Rough figures, taken from calculations and perturbed at random

According to approximate HSE06, Zr migration by the interstitial mechanism in SiO2 in P3221 (α-quartz, charge +2, unpaired electrons: 2) has a migration barrier (along [0 0 1]) of 0.17 eV.
According to approximate r2SCAN, the -5 state of the In_Sn-V_Sn pair in rutile SnO2 (remark: r2SCAN's barrier changed by -0.46 eV from the smaller supercell to the larger, so it may not be converged in the cell's size; The guest and the vacancy have formal charges of one sign, so they may repel, and be kept together only by the definition) has a migration enthalpy (in all three dimensions) of 2.3 eV.
At the approximate r2SCAN level, the Cu_Mg–V_Mg complex carrying total charge -2 in rock-salt MgO (unpaired electrons: 1) (remark: The lowest form has the vacancy as far from the guest as the definition allows, so they may repel, and be kept together only by the definition) shows a kinetic barrier to long-range diffusion (in all three dimensions) of 2.11 eV.
According to approximate r2SCAN, interstitial Zr atoms, q = +2 in HfSiO4 in I41/amd (zircon-type) has a migration energy (along [0 0 1]) of 0.43 eV.
According to approximate r2SCAN, Al substituting Si and migrating via a Si vacancy in charge state -2 in SiC (4H, unpaired electrons: 3) (remark: The lowest form has the vacancy as far from the guest as the definition allows, so they may repel, and be kept together only by the definition; If the spin changes on the way, to 1 unpaired electrons, the barrier in r2SCAN could be as low as 3.64 eV) has a kinetic barrier to long-range diffusion (within the (0 0 1) plane) of 3.77 eV.